Within ML-r2SCAN+rVV10, Bi2 Zr1 [Cmcm, #63] (remark: without LO-TO splitting) is found to have a top zone-centre optical mode of 175 cm^-1.

Within ML-DFT-HSE06, CaMnTlSnF7 [P-1] is found to have an estimated E_g of 4.36 eV.